These calculated values have been blurred a little, so none is exact

| compound | symmetry | case | method | remark | result |
|---|---|---|---|---|---|
| monoclinic HfO2 | - | N in place of one O atom paired with Ta replacing a Hf atom | approximate HSE06 | - | thermodynamic +3/0 level above the valence band 1.57 eV |
| α-Al2O3 | R-3c | F on O's site next to interstitial H | approximate HSE06 | - | (0/-2) level measured from the valence band maximum 7.46 eV |
| HfSiO4 | I41/amd | P at a Si site paired with Ti at a Hf site | approximate HSE06 | - | 0/-1 thermodynamic level (from VBM) 6.22 eV |
| CaF2 | Fm-3m | nearest-neighbor pair of a missing Ca atom and O replacing a F atom | approximate HSE06 | O_F–v_Ca(-3) may not be converged; O_F–v_Ca can rearrange into a lower defect | transition level below conduction band (-2/-3) 2.68 eV |
| m-ZrO2 | - | Mg-on-Zr substitution next to substitutional Ti on the Zr site | approximate HSE06 | - | pair binding energy (Mg_Zr(-2) + Ti_Zr(0) → Mg_Zr–Ti_Zr(-2)) 0.04 eV |
| β-Ga2O3 | - | 1NN complex of the Be-on-Ga substitution with C at a site normally held by O | approximate HSE06 | - | binding energy (positive if they attract) (Be_Ga(-1) + C_O(+4) → Be_Ga–C_O(+3)) 2.52 eV |
| Si | Fd-3m | Hf(i) carrying total charge +1, diamond-cubic, unpaired electrons: 3 | approximate r2SCAN | If the spin changes on the way, to 1 unpaired electrons, the barrier in r2SCAN could be as low as 2.18 eV; If the spin changes on the way, to 1 unpaired electrons, the barrier in HSE06 could be as low as 2.21 eV | long-range migration barrier (in all three dimensions) 2.81 eV |
| zinc-blende GaAs | - | Ga_As-Mg_Ga complex | approximate HSE06 | - | binding energy (Fermi level at mid-gap) 0.22 eV |